Learned estimates of DFT results for known or invented materials (not calculations).

| Compound | Symmetry | Case | Theory | Remark | Result |
|---|---|---|---|---|---|
| BaSnO3/KNbO3 heterojunction on a (001) BaSnO3 substrate | - | - | an ML model of a dielectric-dependent hybrid + spin-orbit coupling | this method failed a lab check | electron barrier from the first layer into the second 0.19 eV |
| trigonal La2O3 (0001)/BaBeO2 (01-12) (P3_121) interface | - | - | ML-r2SCAN+rVV10 with HSE06 band edges | - | valence offset (film less substrate) -0.10 eV |
| dithallium tritelluride(112) surface | C2/c, #15 | from the bulk band edges | ML-r²SCAN | - | ionization potential 4.80 eV |
| hafnium cerium nitride Hf11Ce7N24 | Amm2, #38 | (100) surface plane | ML-r²SCAN | - | ionization potential 4.26 eV |
| single-layer ZrS2 in contact with Rh (111) | - | - | ML-r2SCAN+rVV10 with HSE06 band edges | this method failed a lab check | electron barrier 0.64 eV |
| potassium cesium gadolinium antimonide K2CsGdSb2 | Cmce, #64 | - | ML-r2SCAN+rVV10 | - | mean electron mass 2.08 electron masses |
| yttrium cobalt antimonide Y4CoSb3 | R-3m, #166 | - | ML-r²SCAN | - | plasma frequency 1.57 eV |
| barium actinium hydride BaAc2H7 | I4/mmm, #139 | - | ML-r²SCAN | - | bulk modulus 48.3 GPa |
| YTe2S | Cmcm, #63 | - | ML-HSE | - | predicted band gap 0.00 eV |
| trigonal Pr2O2Se (01-11)/tetragonal Cu2CdSiTe4 (001) interface | - | - | ML-r2SCAN+rVV10 with HSE06 band edges | 4f levels left out | valence offset (film less substrate) -0.97 eV |
| Rh(001) on In2O3(110) (bixbyite structure) | - | - | ML-r2SCAN+rVV10 | this method failed a lab check | work of separation 2.11 J/m² |
| sodium metagallate | I-42d, #122 | Ga-on-O antisite | ML-r2SCAN+rVV10 with HSE06 band edges | further charges may be stable | transition level above valence band (+1/0) 3.13 eV |
| single-layer BiOCl in contact with NiSi2 (110) | - | - | ML-r2SCAN+rVV10 with HSE06 band edges | this method failed a lab check | electron barrier -0.07 eV |
| KNdSiS4(001) surface | P2_1, #4 | from the bulk band edges | ML-HSE | 4f levels left out | ionization potential 4.88 eV |
| Fm-3m BaS(100) on Cmcm CaPtO3(010) | - | - | ML-r2SCAN+rVV10 with HSE06 band edges | - | valence offset (film less substrate) 0.48 eV |
| Fe64W13P13B10 amorphous alloy | - | - | ML-r²SCAN | a learned potential made the glass; the modulus is about 15% above a fully relaxed glass's | Young's modulus 163 GPa |
| rhombohedral RbTmO2 (0001) on top of cubic Mg2GeO4 (111) | - | - | ML-r2SCAN+rVV10 | this method failed a lab check | work of separation 1.13 J/m² |
| Fr2SnHgTeSe3 | Cm, #8 | neutral missing Se atom, Se-rich | ML-r2SCAN+rVV10 | - | defect formation energy 1.42 eV |
| vanadium ruthenium hydride V2Ru2H3 | Pbam, #55 | (121) surface plane | ML-r²SCAN | - | surface energy 2.03 J/m² |
| AlAs0.9375P0.0625/Al0.25Ga0.75As0.25Sb0.75 on In0.6875Al0.3125P(001) | - | - | ML-HSE06 + spin-orbit coupling | this method failed a lab check | hole barrier from the first layer into the second -1.24 eV |
| Bi3W2SbS12 | P1 | - | ML-r²SCAN | - | hole mass 2.38 m_e |
| titanium tungsten oxide Ti5WO13 | P2/m, #10 | - | ML-r2SCAN+rVV10 | - | predicted band gap 1.97 eV |
| cubic SrS (100) on top of tetragonal Sr3SiO5 (101) | - | - | ML-r2SCAN+rVV10 | this method failed a lab check | work of separation 0.90 J/m² |
| Zn4TeSe2S | I-42m | (110) surface | ML-BEEF-vdW, on RPBE's structures | - | adsorption energy of O by BEEF-vdW 1.83 eV |
| amorphous Si61Zr18Al14B7 oxide | - | - | ML-r2SCAN+rVV10 | a learned potential made the glass | density 2.78 g/cm³ |
| YRh3Ga2 intermetallic | Imma, #74 | - | ML-r²SCAN | - | resistivity at 300 K 20.2 μΩ cm |
| ScPO4 (100) with a Co (0001) overlayer | - | - | ML-r2SCAN+rVV10 | this method failed a lab check | work of separation 0.78 J/m² |
| ScSb3Te6 | R-3m, #166 | substitutional Cr on the Sb site | ML-r2SCAN+rVV10 with HSE06 band edges | further charges may be stable | transition level above valence band (0/-1) 0.49 eV |
| zinc silicide ZnSi9 | P-4, #81 | - | ML-r²SCAN | - | energy of formation 0.05 eV per atom |
| palladium germanide Pd5Ge2 | C2/c, #15 | - | ML-r²SCAN | - | plasma frequency 3.73 eV |
| SnMo on a-Al2O3, with 2 O/nm² at the interface | - | - | ML-r²SCAN | a learned potential made the glass | unrelaxed work of separation 1.13 J/m² |
| ZrSi contact to GaN (0001) | - | - | ML-r2SCAN with HSE06 band edges | this method failed a lab check | electron barrier 0.73 eV |